ML-DFT (r2SCAN) predicts that La3Sc2 (P-3m1) has a product of resistivity and electron mean free path along the least favourable axis of 22.9 ×10⁻¹⁶ Ω m².
ML-DFT (r2SCAN) predicts that Sc4RhPd2Zn (R-3m) has a product of resistivity and electron mean free path along the least favourable axis of 12.3 ×10⁻¹⁶ Ω m².
ML-DFT (r2SCAN) gives HfTiGa3 (Cmcm, no. 63) a product of resistivity and electron mean free path along the least favourable axis of 31.4 ×10⁻¹⁶ Ω m².
ML-DFT (r2SCAN) gives SrSb2 (C2/m, no. 12) a product of resistivity and electron mean free path along the least favourable axis of 187 ×10⁻¹⁶ Ω m².
ML-DFT (r2SCAN) gives Zn3Cu4Sn4 (C2/m, no. 12) a product of resistivity and electron mean free path along the least favourable axis of 15.0 ×10⁻¹⁶ Ω m².
ML-r2SCAN+rVV10 gives Y6SnTe3Se2 (C2/m, no. 12) a product of resistivity and electron mean free path along the least favourable axis of 31.8 ×10⁻¹⁶ Ω m².
ML-r2SCAN+rVV10 gives LaC (C2/m, no. 12) a product of resistivity and electron mean free path along the least favourable axis of 31.0 ×10⁻¹⁶ Ω m².
ML-DFT (r2SCAN) predicts that La20In2Pt4Au5 (P-62m, no. 189) has a product of resistivity and electron mean free path along the least favourable axis of 42.3 ×10⁻¹⁶ Ω m².